Estimated by a model fitted to DFT

ML-predicted r2SCAN+rVV10 predicts that a film of Be (0001) on V-terminated V3Si (001) (remark: this method has passed no lab check, and failed one on pairs that react) has an interfacial work of separation of 3.16 J m⁻².

ML-predicted r2SCAN+rVV10 predicts that LuVO4 (110) on RbLuS2 (10-11) has an interfacial work of separation of 0.4 J m⁻².

ML-predicted r2SCAN+rVV10 gives a film of Zr (0001) on W-terminated WC (0001) (remark: this method has passed no lab check, and failed one on pairs that react) an interfacial work of separation of 4.53 J m⁻².

ML-predicted r2SCAN+rVV10 predicts that Rh (111) on BaCu2O2 (100) (remark: this method failed a lab check: work of separation) has an interfacial work of separation of 1.61 J m⁻².